Crystal; Symmetry; Theory; Surface energy [J/m2]
AlBeCrSe4(010); Imma; ML-DFT (PBEsol); 0.63